Estimates, from a fitted model

Columns: ML-estimated incompressibility [GPa]; ML-estimated Debye temperature [K]; ML-estimated highest optical mode frequency [meV]; ML-estimated enthalpy of formation ΔH_f [eV per atom]; ML-estimated room-temperature thermal conductivity [W/mK]
Sb₀.₀₄I₀.₉₆: 9.6 96.4 24.6 -0.06 0.63
Nb6S (space group P-1): 189 305 49.7 -0.31 5.6
ScSi₃Ni₅: 173 472 54.7 -0.69 9.5
MgFe3S5: 72 341 47.4 -0.74 3.83
Mn2VClO4: 76 382 102 -2.2 2.56
Ti₆Sm₂Co₂₁: 160 364 41.3 -0.29 10.8
Ga₂Nd₂CaO₇: 152 480 88.0 -3.1 2.69
CeFe₄Ge₂: 116 336 38.2 -0.36 4.80
Zr₆Na₉N₁₁: 96 508 77.8 -1.1 5.8
TiCu₃: 138 354 34.4 -0.08 28.5
BaFe₁.₉₄Os₀.₀₆As₂: 69 293 33.3 -0.62 2.39
Nb₃H₀.₅₄Si₀.₃₆: 187 357 90.4 -0.26 14.8
LaSb₃: 51 207 18.9 -0.75 11.8
Rh0.06Ir0.94I2: 23.1 120 26.2 -0.19 2.10
W₃Sb₇: 123 269 28.6 0.06 6.4
Ru₄Zn₃CaO₁₂: 215 503 84.8 -1.6 3.08
V₂Ce: 74 184 35.4 0.02 10.1
SnB2O4: 76 502 157 -2.3 5.2
ReO: 286 400 51.9 -0.9 36.2
Ni₃Re₄Sr₂TeO₂₂: 67 333 123 -1.8 2.21
YO₂C₂: 93 402 256 -1.9 6.9
AgKGeF₆: 37.9 243 78.8 -2.5 0.98
PtPb12: 43.8 105 14.0 -0.07 11.8
Ho₀.₀₅Y₀.₉₅: 41.3 234 19.3 -0.08 11.6
SrZnAsH: 50.0 317 154 -0.73 2.69
Sc₆SrS₈: 86 417 43.6 -2.2 11.2
Ba2NiCu2(BiO4)2 (space group I4/mmm): 70 287 77.9 -1.7 1.57
MnHo₂BaO₅: 126 356 87.4 -3.3 1.88
Pd₂Hf: 162 234 21.8 -0.8 19.8
CsNi₄Sb₁₂: 66 233 28.6 -0.21 13.0
NiPdO2: 179 398 80.1 -1.0 45.8
Zn₂CaCsI₇: 11.6 110 28.6 -1.2 0.345